# Estimates from a network trained on simulations for possibly hypothetical materials (not first-principles results)

tetragonal La3YSc4Cu2Rh6 (space group #123)
functional: ML-r2SCAN
width of hyperbolic range: 0.000 eV

trigonal NaLiIn2Ge2 (space group #147)
functional: ML-r2SCAN
width of hyperbolic range: 0.000 eV

hexagonal NaNiH3 (space group #194)
functional: ML-r2SCAN
width of hyperbolic range: 0.779 eV

La3Zr2NbN6 (space group C2/m)
functional: ML-r2SCAN
width of hyperbolic range: 0.000 eV

tetragonal ZrTi2As2 (space group #127)
functional: ML-r2SCAN
width of hyperbolic range: 0.000 eV

Ba3La3Ti3In3Cu5 (space group I4mm)
functional: ML-r2SCAN
width of hyperbolic range: 0.000 eV

rhombohedral La2Zn3In2 (space group #166)
functional: ML-r2SCAN
width of hyperbolic range: 0.000 eV

hexagonal La2PdAl3 (space group #194)
functional: ML-r2SCAN
width of hyperbolic range: 0.000 eV

AgCu2BTe4 (space group I-42m)
functional: ML-r2SCAN+rVV10
width of hyperbolic range: 0.000 eV

tetragonal Th2NiIn8 (space group #123)
functional: ML-r2SCAN
width of hyperbolic range: 0.000 eV

orthorhombic CaAsS (space group #62)
functional: ML-r2SCAN
width of hyperbolic range: 0.439 eV

orthorhombic ZrIrGa4 (space group #63)
functional: ML-r2SCAN
width of hyperbolic range: 0.000 eV